R-3m RbDyS2(0001) on F-43m ZnS(110), fit 2; ML-r²SCAN+rVV10 (remark: this method failed a lab check); work of separation 0.16 J/m²
Mn2IrTe6 (space group P-31m, no. 162); ML-r²SCAN+rVV10; estimated band gap 0.00 eV
Hg0.4375Cd0.5625Te/CdS0.1875Se0.125Te0.6875 on CdTe(110); ML-HSE06 with spin–orbit coupling (remark: this method failed a lab check); hole barrier from the first layer into the second 0.30 eV
rhombohedral CdCN2(11-20) deposited on monazite-type LaVO4(010); ML-r²SCAN+rVV10 (remark: this method failed a lab check); work of separation 0.74 J/m²